# Output of a DFT surrogate (not first-principles results)

Calculations on RhSn₈Ag₁₄ErLi₄₂ [Amm2, orthorhombic] with ML-r2SCAN yield an E_f of -0.28 eV atom⁻¹. Calculations on Ir₃CrAl₅Ti₂Mg [P1, triclinic] with ML-r2SCAN yield an E_f of -0.69 eV atom⁻¹. Calculations on BiCu₂Sr [Fm-3m, cubic] with ML-r²SCAN+rVV10 yield an E_f of -0.11 eV atom⁻¹. Calculations on NiTi₃Rh₂ [P6₃/mmc, hexagonal] with ML-r2SCAN yield an E_f of -0.65 eV atom⁻¹. With ML-r2SCAN, we obtain for MgZn4GeSe4S2 [I-42d] an E_f of -0.84 eV atom⁻¹. With ML-r2SCAN, we obtain for La₁₁Sb₁₂IrRu₃Rh₉ [Immm, orthorhombic] an E_f of -1.03 eV atom⁻¹. With ML-r2SCAN, we obtain for B₂O₃ [P6₃/m, hexagonal] an E_f of -2.51 eV atom⁻¹. With ML-r²SCAN+rVV10, we obtain for SnK₂AsH [I-4, tetragonal] an E_f of -0.42 eV atom⁻¹. With ML-r2SCAN, we obtain for NiAu4 [R-3m] an E_f of 0.06 eV atom⁻¹. Calculations on TiHgO₃ [R-3, rhombohedral] with ML-r²SCANh yield an E_f of -2.11 eV atom⁻¹. Calculations on Al₃CuNi₁₂ [P4/mmm, tetragonal] with ML-r2SCAN yield an E_f of -0.29 eV atom⁻¹. Calculations on AuY₈Se₄S₃ [R-3m, rhombohedral] with ML-r2SCAN yield an E_f of -1.99 eV atom⁻¹. With ML-r²SCAN+rVV10, we obtain for C13H9N2O3ReS [P-1] an E_f of -0.16 eV atom⁻¹. Calculations on Al₅CoMg [P4/mmm, tetragonal] with ML-PBEsol yield an E_f of -0.20 eV atom⁻¹. Calculations on Pd₂Ag₅F₁₂ [I4mm, tetragonal] with ML-r2SCAN yield an E_f of -1.31 eV atom⁻¹. Calculations on RuIn₂O₆ [P321, trigonal] with ML-r2SCAN yield an E_f of -1.38 eV atom⁻¹.